Estimates, from a fitted model

For each compound: ML-estimated mean atomic volume [Å^3]; ML-estimated thermal conductivity k [W/(m K)]; ML-estimated bulk modulus K [GPa]; ML-estimated enthalpy of formation ΔH_f [eV/atom]
As1 F10 Ta1 15.18, 1.21, 11, -2.72
orthorhombic C4 Cs2 I8 N4 Na16 Pb3 [No. 64] 26.8, 0.71, 20, -0.67
As1 Nb2 O5 Ti1 12.52, 2.40, 150, -2.55
H3 K1 O8 S1 W1 12.55, 1.33, 24, -1.67
Co$_{2}$TeSeH$_{4}$C$_{9}$ 13.38, 4.41, 20, 0.14
Cr1 Rb1 S2 21.2, 2.29, 61, -1.16
CrBi2CoO7 13.95, 1.57, 68, -1.48
PPd2 14.28, 15.1, 150, -0.52
F10 S9 Sn5 Sr6 20.2, 1.43, 47, -2.43
Be1 Na4 P2 23.8, 2.86, 27, -0.50
LiNdP$_{2}$H$_{2}$CO$_{7}$ 11.45, 1.50, 57, -2.30
hexagonal B3 Fe7 Ho2 [No. 191] 12.21, 11.9, 160, -0.32
Ce3 N6 W2 13.77, 5.3, 190, -1.35
Fe4 O12 Tm1 Zn3 10.15, 4.08, 190, -1.94
Cr1 Li1 Na1 O4 13.08, 2.66, 41, -2.03
monoclinic H15 O11 P1 Rb2 [No. 14] 10.46, 0.92, 21, -1.38
AlMoAsO7 13.63, 3.68, 40, -2.09
B18 Fe21 Hf9 Sc2 10.96, 16.3, 210, -0.57
Bi1 O6 Rb1 Te2 17.86, 0.87, 35, -1.35
Rb$_{0.5}$Na$_{0.5}$I 41.8, 0.95, 13, -1.59
Pd1 Rh2 Zn1 13.96, 59, 200, -0.27
Cs1 F6 Ga3 O6 Te2 15.08, 1.24, 41, -2.24
Cu1 Hg1 N4 S4 Zr4 16.23, 2.56, 130, -1.39
H7 K1 O4 9.13, 1.64, 21, -1.21